# Predictions of a model fitted to DFT for materials that may not exist

SbN2Te2 (C2/m), neutral N vacancy, N-rich by ML-DFT-r2SCAN → E_f 1.3 eV
Sr0.5Ca0.5SnO3/AgTa0.5Nb0.5O3 on NdGaO3(001) by an ML model of a dielectric-dependent hybrid+SOC (remark: this method failed a lab check) → Ev(Sr0.5Ca0.5SnO3) - Ev(AgTa0.5Nb0.5O3) -1.5 eV
La2AsCo2 in bilayer form by ML-r2SCAN+rVV10 (remark: this method failed a lab check) → interlayer separation energy 0.38 J/m^2
RuIrTaSe6 (P1) by ML-DFT-r2SCAN → direction-averaged phonon thermal conductivity of the isotopically pure crystal at 300 K from the Boltzmann transport equation with r2SCAN 10 W/mK
In0.25Ga0.75As/In0.5625Al0.4375P on InP(001) by ML-HSE06+SOC (remark: this method failed a lab check) → Ev(In0.25Ga0.75As) - Ev(In0.5625Al0.4375P) 0.6 eV
β-Al1.25In0.5Ga0.25O3–β-(AlxGa1−x)2O3 (x = 0.25) heterointerface, coherently strained to (010)-oriented β-Al0.25In0.25Ga1.5O3 by an ML model of a dielectric-dependent hybrid+SOC (remark: this method failed a lab check) → Ev(β-Al1.25In0.5Ga0.25O3) - Ev(β-Al0.5Ga1.5O3) -0.2 eV
Be2ZrGeN4 (I-42m) by ML-DFT-r2SCAN → hole effective mass 1.2 m0
C12H11N3O2 (P-1) by ML-r2SCAN+rVV10 → enthalpy of formation -0.1 eV/atom
Ge2SiSe6 (C2/c), In-for-Ge substitution by an ML model of the study of a defect (r2SCAN+rVV10, against HSE06's band edges, with one trapped carrier's self-interaction removed) (remark: further charges may be stable) → E_f(defect) at EF = (EV + EC)/2 for the most favorable chemical potentials 0.4 eV
a-Si0.65Al0.25Ta0.1O1.023N0.601 by ML-DFT-r2SCAN (remark: a learned potential made the glass) → formation energy per atom (ΔEf) -2.2 eV/atom
CaGeO3 (calcium metagermanate) (R-3), Y-for-Ca substitution by an ML model of the study of a defect (r2SCAN, against HSE06's band edges, with one trapped carrier's self-interaction removed) (remark: further charges may be stable) → E_f(defect) at EF = (EV + EC)/2 for the most favorable chemical potentials -0.3 eV
Na3Cd3OsO8 (R-3m), neutral O vacancy, O-rich by ML-DFT-r2SCAN → E_f 2.4 eV
Fe3Mn (P4/mmm), neutral Fe vacancy, Fe-rich by ML-DFT-r2SCAN → E_f 1.7 eV
crystalline Nb3VC4–a-ZrO2 interface, with 4.5 interfacial O atoms per nm² by ML-DFT-r2SCAN (remark: a learned potential made the glass; this method failed a lab check) → effective metal work function 3.9 eV
ordered MgSe0.75Te0.25 (Pmn21), T/K = 300 by ML-r2SCAN+rVV10 → isotopically pure lattice thermal conductivity 9 W/mK
Sr4Cu3Cr2O4S4 (Ibam) by ML-DFT-r2SCAN → enthalpy of formation -1.9 eV/atom